Estimates, from a fitted model

# ML-estimated melting point [K]; ML-estimated average atomic volume [Å³]; ML-estimated formation enthalpy [eV/atom]; ML-estimated thermal conductivity κ [W/(m K)]
Hf57Ru13 | 2073, 20.3, -0.33, 18
K3LaCl6 (Fm-3m) | 971, 33.2, -2.42, 1.1
PrTl3Cl6 | 761, 29.6, -1.71, 0.36
SbF5 | 374, 15.06, -2.26, 2.6
InCo3Cl9 | 714, 23.4, -1.12, 1.3
Lu3In2Al3 | 1465, 21.7, -0.53, 24
ScPb | 1589, 24.3, -0.55, 25
K6CdCl8 | 880, 29.6, -2.10, 1.3
FeSb | 1295, 17.70, -0.08, 5.6
Zn6Pb5O16 | 1350, 12.27, -1.29, 4.1
Li2MgSi5O12 | 1400, 11.77, -3.07, 2.9
Ba0.9Sr0.1F2 | 1507, 19.34, -4.18, 3.6
ordered Mg0.25Zn0.75Se | 1603, 23.5, -1.01, 5.0
CuBi(VSe3)2 | 1064, 22.4, -0.56, 0.9
GeBi3I13 | 583, 42.6, -0.36, 0.34
Al2Fe | 1501, 13.07, -0.30, 9
CdTeHfO6 | 1777, 12.69, -2.14, 4.7
CI3 | 358, 36.1, 0.33, 1.4
Hg2PI | 633, 29.8, -0.15, 0.74
Zn3Eu4O9 | 1880, 13.14, -2.79, 4.3
Sr2Zn3I4Br6 | 735, 34.3, -1.47, 0.55
AlPtV | 1800, 14.97, -0.69, 11
KRh | 843, 31.9, 0.22, 32
Co2SiBi6Se9S4 | 963, 24.8, -0.38, 0.61